Ni2Ge on β-Ga2O3(-201)
functional: ML-r2SCAN meta-GGA
interface energy per unit area: 1.55 J/m2

Mn4Cu3Bi3O16 (P-62m)
functional: ML-HSE06 hybrid DFT
predicted bandgap: 0.44 eV

(110)-oriented YCu3Au2 surface (P42/mcm)
functional: ML-r2SCAN meta-GGA
work function φ: 4.02 eV

Li3SiGe3 (Cm)
functional: ML-r²SCAN+rVV10
predicted bandgap: 0.00 eV

Ce5Nb5Ni3Bi3O30 (P42nm)
functional: ML-r²SCAN+U and HSE06
ε∞: 5.58

HfPt2Zn3 (P6/mmm)
functional: ML-r2SCAN meta-GGA
ħω_p: 5.09 eV

La6PbP2S3 (Fmm2)
functional: ML-r²SCAN+rVV10
shear modulus: 41.0 GPa

Ag2HgGeTe2S2 (C2), antimony substitutional on tellurium
functional: ML-HSE06 hybrid DFT
remark: further charges may be stable
(+/0) donor level above the valence band: 0.19 eV

Sc8C3P2 (C2/m)
functional: ML-DFT (PBEsol)
predicted bandgap: 0.00 eV

Li6ZnO4 (P42/nmc)
functional: ML-HSE06 hybrid DFT
ε∞: 2.90

interface of Al0.6875Ga0.3125As0.4375Sb0.5625 with Hg0.6875Mg0.3125S0.25Se0.75 on a (001) InP substrate
functional: ML-HSE06 + spin-orbit coupling
remark: this method failed a lab check
band offset VBM(Al0.6875Ga0.3125As0.4375Sb0.5625) − VBM(Hg0.6875Mg0.3125S0.25Se0.75): 0.76 eV

C15 YNi2 (111)/cubic C (111) Schottky contact
functional: ML-r²SCAN+rVV10 with HSE06 band edges
remark: this method failed a lab check
n-type SBH: 4.17 eV